Estimates, from a fitted model

ML-estimated band gap [eV]:
Ba2 Gd1 O5, 3.97
Ag1 Bi1 Mo2 Se8, 0.82
ZrSe<sub>1.7</sub>O<sub>0.3</sub>, 1.13
EuHgGe<sub>0.15</sub>Sn<sub>0.85</sub>S<sub>4</sub>, 2.14
Al<sub>0.92</sub>In<sub>0.08</sub>P<sub>0.75</sub>Sb<sub>0.25</sub>, 1.81
Ba<sub>0.93</sub>Sr<sub>1.07</sub>ZnWO<sub>6</sub>, 3.58
Be0.36Cd0.64O, 3.04
CuGaS0.06Se1.94, 1.68